Predictions of a model fitted to DFT for possibly hypothetical materials (not first-principles results)

(103)-oriented C3Fe4Sr surface (P4/mmm) by ML-r2SCAN → work function 3.3 eV
Al4HoPt (Cmmm) by ML-r2SCAN → shear modulus 68 GPa
La3Y16In15Ga10Rh8 (P4/mmm) by ML-r2SCAN → formation energy -0.8 eV per atom
amorphous Si61Ta25Al14 oxynitride with 39% N by an ML model of a learned potential → density 4.2 g/cm³
La6S3Se2Si (C2/m) by ML-r2SCAN+rVV10 → formation energy -2.2 eV per atom
tetragonal barium trisulfide (001)/orthorhombic zinc silicon nitride (010) stack by ML-r2SCAN+rVV10 (remark: this method failed a lab check) → work of separation 0.8 J/m²
thallium(0001)/tantalum pentoxide (110) by ML-r2SCAN+rVV10 with HSE06 band edges → electron barrier 1.6 eV
amorphous Ge41Sn19S25Se15 by ML-r2SCAN with HSE06's shift (remark: a learned potential made the glass; this method failed a lab check) → predicted Tauc gap 0.6 eV
Li2O4Te (C2/c) by ML-r2SCAN+rVV10 → shear modulus 46 GPa
osmium(0001)/magnesium aluminate (001) by ML-r2SCAN+rVV10 (remark: this method failed a lab check) → work of separation 0.9 J/m²
In0.6875Ga0.3125As0.8125P0.1875–In0.25Ga0.75As heterointerface (substrate: GaAs(110)) by ML-HSE06 + spin-orbit coupling (remark: this method failed a lab check) → electron barrier from the first layer into the second 0.1 eV
O15Sn13 (Cmc2_1) by ML-r2SCAN+U → mean electron effective mass 0.8 electron masses
bismuth(0001)/lanthanum gallate (100) by ML-r2SCAN+rVV10 with HSE06 band edges → electron barrier 2.2 eV
TiAg5Hg (Amm2) by ML-r2SCAN → shear modulus 32 GPa
Si0.5Ge0.5–Si0.34375Ge0.65625 heterointerface (substrate: Si0.8125Ge0.1875(110)) by ML-HSE06 + spin-orbit coupling (remark: this method failed a lab check) → electron barrier from the first layer into the second 0.0 eV
platinum(111)/yttrium oxyfluoride (0001) by ML-r2SCAN+rVV10 with HSE06 band edges → electron barrier 4.3 eV
Ca2LaAgSe4 (P21) by ML-r2SCAN+rVV10 → hole mass 0.8 m_e
(102)-oriented FSeY surface (P4/nmm), from the bulk band edges by ML-r2SCAN → ionization potential 5.4 eV
ScNi2Cu (I4/mmm) by ML-r2SCAN → predicted band gap 0.0 eV
(100)-oriented Fr4In3Rb3Se10Ti surface (P-4m2) by ML-r2SCAN+rVV10 → surface energy 0.3 J/m²
CaCoCrNbO6 (P2_1) by ML-r2SCAN+U → bulk modulus 185 GPa
In0.25Ga0.75P–In0.4375Ga0.5625As0.5P0.5 heterointerface (substrate: GaAs(001)) by ML-HSE06 + spin-orbit coupling (remark: this method failed a lab check) → electron barrier from the first layer into the second -0.3 eV
(0001)-oriented AuBRh3 surface (R-3m) by ML-r2SCAN → adsorption energy of F by r2SCAN 0.6 eV
InAs0.9375Sb0.0625–In0.3125Ga0.6875Sb heterointerface (substrate: GaSb(001)) by ML-HSE06 + spin-orbit coupling (remark: this method failed a lab check) → electron barrier from the first layer into the second 0.8 eV